{"formula": "orthorhombic N3 Ta1 Zn2", "sg": "Cmc21, #36", "case": "C-on-Ta substitution", "xc": "ML-r2SCAN with HSE06 band edges", "remark": "further charges may be stable", "transition level above valence band (+1/0) [eV]": 0.8}
{"formula": "LiB3O5", "sg": "Pna21", "case": "B vacancy", "xc": "ML-HSE", "remark": "further charges may be stable", "transition level above valence band (+1/0) [eV]": 2.0}
{"formula": "alpha-Dy2S3", "case": "S vacancy defect", "xc": "ML-DD-RSH-CAM", "remark": "further charges may be stable; 4f levels left out", "transition level above valence band (+1/0) [eV]": 1.4}
{"formula": "CdZn3S4", "sg": "P-43m", "case": "W on Zn's site", "xc": "ML-r2SCAN with HSE06 band edges", "remark": "further charges may be stable", "transition level above valence band (+1/0) [eV]": 2.1}
{"formula": "orthorhombic B14 Ca1 Mg1", "sg": "Imma, #74", "case": "H interstitial", "xc": "ML-r2SCAN with HSE06 band edges", "remark": "further charges may be stable", "transition level above valence band (+1/0) [eV]": 1.8}
{"formula": "orthorhombic Ag1 Na3 O2", "sg": "Ibam, #72", "case": "C-on-O substitution", "xc": "ML-r2SCAN with HSE06 band edges", "remark": "further charges may be stable", "transition level above valence band (+1/0) [eV]": 1.1}
{"formula": "InScO3", "sg": "P63/mmc", "case": "interstitial Sc", "xc": "ML-r2SCAN with HSE06 band edges", "remark": "further charges may be stable", "transition level above valence band (+1/0) [eV]": 3.9}
{"formula": "cubic Zn2Ti3O8", "case": "Ga-on-Zn substitution", "xc": "ML-r2SCAN with HSE06 band edges", "remark": "further charges may be stable", "transition level above valence band (+1/0) [eV]": 4.1}